orthorhombic ordered Mg0.75Cd0.125Hg0.125O (No. 42) | ML-r²SCAN | effective mass of holes: 1.1 m_0
hexagonal ZnMoP2 (No. 186) | ML-HSE06 with spin–orbit coupling | effective mass of holes: 0.4 m_0
Pb5SnO8 (P-1) | ML-r2SCAN+rVV10 | effective mass of holes: 2.3 m_0
tetragonal ordered LiIn0.5Al0.5Te2 (No. 82) | ML-r2SCAN+rVV10 | effective mass of holes: 0.8 m_0
cubic K2PoCl6 (No. 225) | ML-r2SCAN+rVV10 | effective mass of holes: 1.9 m_0
monoclinic C15H11Br2N3Zn (No. 15) | ML-r2SCAN+rVV10 | effective mass of holes: 6 m_0
triclinic K2MnTi6O15 (No. 2) | ML-r²SCAN | effective mass of holes: 11 m_0
monoclinic Ga2SeS2 (No. 8) | ML-r²SCAN | effective mass of holes: 1.2 m_0